# Surrogate-model predictions (not simulated directly)

## La$_{0.5}$Y$_{0.5}$InO$_{3}$/PbHfO$_{3}$ heterostructure, pseudomorphic on BaSnO$_{3}$(001)
an ML model of a dielectric-dependent hybrid + SOC results
remark: this method failed a lab check
valence-band edge of La$_{0.5}$Y$_{0.5}$InO$_{3}$ above that of PbHfO$_{3}$: -0.65 eV

## CdIn6Hg7Te3O5 (space group I-4m2)
ML-HSEsol results
predicted band gap E$_{g}$: 0.00 eV

## amorphous Sr$_{0.37}$La$_{0.35}$Te$_{0.14}$Y$_{0.14}$O$_{1.39}$
ML-r2SCAN with HSE06's shift results
remark: a learned potential made the glass; this method failed a lab check
predicted Tauc bandgap E$_{g}$: 3.98 eV

## monoclinic MgS$_{6}$SrZr$_{2}$ (space group C2/m)
ML-DFT-r2SCAN results
predicted band gap E$_{g}$: 1.91 eV

## MgCdZn2Te4 (space group I-42m), Sm on Zn's site
ML-DFT-HSE06 results
remark: further charges may be stable; 4f levels left out
(0/−) defect level above the top of the valence band: 2.28 eV

## orthorhombic AsCoO$_{8}$Sr$_{4}$ (space group Cmmm)
ML-r2SCAN+U results
hole effective mass m$_{h}$*: 2.54 m_e

## orthorhombic O$_{3}$Sr$_{2}$Zn (space group Immm)
ML-r2SCAN+U+rVV10 results
bulk modulus B: 107 GPa

## monoclinic AlCs$_{2}$GaTe$_{4}$ (space group C2/c)
ML-r2SCAN+rVV10 results
enthalpy of formation: -0.92 eV atom⁻¹

## Pt14CuAl4MnDy3 (space group Immm, #71)
ML-DFT-r2SCAN results
bulk modulus B: 180 GPa

## monoclinic CH$_{10}$Cl$_{3}$MnNO$_{2}$ (space group P2$_{1}$/c)
ML-r2SCAN+U results
remark: without LO-TO splitting
highest phonon wavenumber at q = 0 (without LO–TO splitting): 3684 1/cm

## amorphous yttrium tantalum silicon oxynitride (Ta/(Y+Ta+Si) = 0.22, Si/(Y+Ta+Si) = 0.17, N/(N+O) = 0.25)
ML-DFT-r2SCAN results
remark: a learned potential made the glass
formation energy per atom (ΔE$_{f}$): -2.91 eV atom⁻¹

## amorphous Ge$_{0.94}$Ba$_{0.06}$O$_{1.94}$
ML-r2SCAN with HSE06's shift results
remark: a learned potential made the glass; this method failed a lab check
predicted Tauc bandgap E$_{g}$: 4.62 eV

## orthorhombic Br$_{6}$H$_{2}$O$_{2}$P$_{3}$ (space group P2$_{1}$2$_{1}$2$_{1}$)
ML-DFT-HSE06 results
predicted band gap E$_{g}$: 4.27 eV

## cubic Ag$_{3}$O$_{4}$P, vacancy-mediated silver self-diffusion, ion charge: 1, path: the easiest
ML-r2SCAN on a learned potential's paths results
migration energy: 0.03 eV

## In$_{0.875}$Al$_{0.125}$As/InAs$_{0.8125}$P$_{0.1875}$ heterostructure, pseudomorphic on InP(001)
ML-HSE06 + SOC results
remark: this method failed a lab check
conduction-band edge of InAs$_{0.8125}$P$_{0.1875}$ above that of In$_{0.875}$Al$_{0.125}$As: -0.09 eV

## hexagonal BaBiHg (10$\bar{1}$1) (space group P6$_{3}$/mmc)
ML-DFT-r2SCAN results
work function Φ: 3.00 eV

## two-layer GeBi$_{2}$Te$_{4}$
ML-r2SCAN+rVV10 results
remark: this method failed a lab check
reversible work of separation per unit interface area: 0.314 J/m^2

## Ag4O (space group Cmce), (010) surface
ML-r2SCAN+rVV10 results
surface energy: 1.15 J/m^2

## hexagonal BaGeO$_{6}$Te (space group P$\bar{6}$c2), nitrogen substituting for oxygen
ML-DD-RSH-CAM results
remark: further charges may be stable
(+/0) defect level above the top of the valence band: 2.73 eV

## amorphous La$_{0.35}$Ta$_{0.31}$Si$_{0.24}$Ti$_{0.1}$O$_{1.98}$
ML-DFT-r2SCAN results
remark: a learned potential made the glass
predicted band gap including tail states: 3.69 eV

## rhombohedral AgNiSr$_{2}$ (space group R3m)
ML-r2SCAN+rVV10 results
shear modulus μ: 10.8 GPa

## Fm-3m AcH2(111) on I-42d CuAlTe2(110)
ML-r2SCAN+rVV10 with HSE06 band edges results
remark: this method failed a lab check
Schottky barrier Φ$_{n}$: 0.87 eV

## Si(111) covered by V$_{3}$Sb
ML-r2SCAN with HSE06 band edges results
remark: this method failed a lab check
Schottky barrier Φ$_{n}$: 0.37 eV

## α-Ga$_{2}$O$_{3}$(0001) covered by ScAg$_{4}$
ML-r2SCAN with HSE06 band edges results
remark: this method failed a lab check
Schottky barrier Φ$_{n}$: 0.28 eV